Ca2NF (Fd-3m), Gd on Ca's site
functional: ML-r2SCAN with HSE06 band edges
remark: further charges may be stable; 4f levels left out
(0/-) level relative to the valence band maximum: 2.22 eV

amorphous Zr51Si33Ba16 oxide
functional: ML-r2SCAN+rVV10
remark: a learned potential made the glass
Young modulus: 86 GPa

non-crystalline Y22.8Al17.2O60
functional: ML-r2SCAN+rVV10
remark: a learned potential made the glass
formation energy E_f: -3.60 eV/atom

ZrRu/AlGaAs2(001) contact
functional: ML-r²SCAN
γ_int: 0.75 J/m2

amorphous Si67La29Ti4 oxide
functional: ML-r²SCAN
remark: a learned potential made the glass
predicted electronic band gap taking tail states into account: 3.96 eV

Cs6Ba2ZnNi9F36 (Cm)
functional: ML-HSE
predicted bandgap: 1.62 eV

orthorhombic Al2NiV (No. 55)
functional: ML-r²SCAN
E_form: -0.45 eV/atom

In0.1875Ga0.8125As/In0.375Al0.625As0.4375P0.5625 heterostructure on a (001) GaAs substrate
functional: ML-HSE06 with spin–orbit coupling
remark: this method failed a lab check
valence-band offset (In0.1875Ga0.8125As minus In0.375Al0.625As0.4375P0.5625): 0.62 eV

P4/mmm TlAlF4(001) on P63/mmc Li3P(0001), fit 4
functional: ML-r2SCAN+rVV10 with HSE06 band edges
valence-band offset (TlAlF4 minus Li3P): -3.68 eV

GaP0.375Sb0.625/Al0.3125Ga0.6875As0.75Sb0.25 heterostructure on a (110) In0.375Al0.625As substrate
functional: ML-HSE06 with spin–orbit coupling
remark: this method failed a lab check
valence-band offset (GaP0.375Sb0.625 minus Al0.3125Ga0.6875As0.75Sb0.25): 0.32 eV

tetragonal MoPt9TcTiV4 (No. 123)
functional: ML-r²SCAN
shear elastic modulus: 138 GPa

K2ReBr6 (P-31m), (0001) surface
functional: ML-r2SCAN+rVV10
valence band maximum below the vacuum level: 6.28 eV

Pu2C3 (I-43d)
functional: ML-r²SCAN
plasma frequency: 0.74 eV

Os(0001) on Re-terminated rhenium diboride-structured ReB2(0001)
functional: ML-r2SCAN+rVV10
remark: this method failed a lab check
work of separation W_sep: 6.01 J/m2

cubic HgLa2O4 (No. 227)
functional: ML-r2SCANh
optical dielectric constant: 4.36

amorphous Si72P11N10Ba7 oxide
functional: ML-r²SCAN
remark: a learned potential made the glass
ε_s: 4.97

non-crystalline Ta16.2Si9.9Nb3.9O70
functional: ML-r2SCAN+rVV10
remark: a learned potential made the glass
density: 5.34 g/cm^3

tetragonal Ni4SiZn3(100) slab (No. 123)
functional: ML-r²SCAN
specific surface energy: 1.90 J/m2

cubic Nb (niobium metal) (No. 229), isolated Zr impurity
functional: ML-r²SCAN
impurity solution energy relative to its pure element: 0.41 eV

triclinic C4H10TeI2Br4 (No. 1)
functional: ML-r2SCAN+rVV10
effective mass of electrons: 1.67 m0

orthorhombic Ca3NPt(010) slab (No. 62)
functional: ML-r²SCAN
specific surface energy: 0.81 J/m2

triclinic Cu3La3Ni4Pt2 (No. 2)
functional: ML-GGA-PBEsol
intrinsic resistivity at 300 K: 43.6 micro-ohm cm

silicon-antimony-sulfur glass (13 at.% Si, 18 at.% Sb and 69 at.% S)
functional: an ML model of a learned potential
density: 2.79 g/cm^3

trigonal In2O6Ru (No. 162)
functional: ML-r²SCAN
E_form: -1.33 eV/atom